Parameter used for Ca₀.₀₅Sr₂.₉₅N₂ — ML-estimated bulk modulus: 56 GPa
Quick answer: silver monohydride has a room-temperature ML-estimated bulk modulus B of 35 GPa.
MoP12Cd2 is described by an ML-estimated compression modulus of 88 GPa.
The ML-estimated bulk modulus of Fe₅Ge₂ lies near 121 GPa.